Estimates, from a fitted model

Columns: ML-estimated ΔH_f [eV atom⁻¹]; ML-estimated volume per atom V₀ [Å³/atom]; ML-estimated Young modulus [gigapascals]; ML-estimated incompressibility [GPa]; ML-estimated thermal conductivity λ [W/(m K)]
AlAg<sub>2</sub>Mn: -0.09 16.3 90 93 44.9
Cu0.874Ag0.046Co2.07S4: -0.50 15.2 110 116 5.3
OsSn<sub>3</sub>: -0.06 22 140 110 10.1
thallium(III) bromide: -0.58 34 15 12.7 0.433
HfO<sub>3</sub>: -2.9 11.4 200 160 6.4
Pr<sub>5</sub>P<sub>3</sub>: -1.3 26 90 70 7.0
trigonal Cd(TaO<sub>3</sub>)<sub>2</sub> [#162]: -2.7 12.3 180 164 3.70
Sn<sub>0.85</sub>Mn<sub>0.15</sub>O<sub>2</sub>: -1.9 11.5 260 212 19.6
LiMn: -0.01 16.1 46 36.6 20.3
Re<sub>7</sub>C<sub>3</sub>: -0.09 11.7 490 398 25.9
Ti<sub>2</sub>S<sub>0.2</sub>O<sub>2.8</sub>: -3.1 10.9 210 189 3.49
As2Au: -0.02 20 100 100 15.0
Na<sub>2</sub>Mg<sub>2</sub>Se<sub>3</sub>O<sub>12</sub>: -1.6 12.6 80 52 2.60
K3SrFe3F14: -3.0 15.2 52 41.7 2.06
Zn<sub>2</sub>Fe<sub>2</sub>SO<sub>8</sub>: -1.7 11.5 120 110 3.38
ScAs<sub>3</sub>O<sub>9</sub>: -1.9 13.9 90 50.1 5.1